Surrogate-model predictions (not first-principles results).

When the (1 0 0) Ca3InAs3 surface [#62] is calculated with ML-RPBE, the E_ads(C) from RPBE is 4.08 eV. When the (10-11) Sc7CrB16 surface [#191] is calculated with an ML model of the study of adsorption in HSE06+D4 (starting from r2SCAN+rVV10's structures), the adsorption energy E_ads of CO calculated using HSE06 with the D4 dispersion correction is -2.55 eV. We ran ML-RPBE on the (0 0 1) LaSrCo2 surface [#62] and found that its RPBE-calculated adsorption energy E_ads for COOH is -1.64 eV. We ran ML-RPBE on the (21-31) surface of Fe6Be2B [P-62m] and found that its E_ads(H) from RPBE is -0.64 eV. We ran ML-RPBE on the (3 1 -1) CoSeO4·H2O surface [#15] and found that its E_ads(H) from RPBE is 0.12 eV. When the (1 0 0) FeRhIrZn surface [#216] is calculated with ML-RPBE, the E_ads(O) from RPBE is 0.16 eV. When the (1 0 2) Mg14PtPb surface [#111] is calculated with ML-RPBE, the E_ads(Cl) from RPBE is -1.92 eV. We ran ML-RPBE on the (111) surface of RuCuAl [Cmmm] and found that its RPBE-calculated adsorption energy E_ads for CO is -1.88 eV.